Approximate values from a learned model for real and hypothetical materials (not first-principles results).

Calculations on the (010) surface of InF2 (#15) with ML-r²SCAN yield a surface energy σ of 0.25 J/m².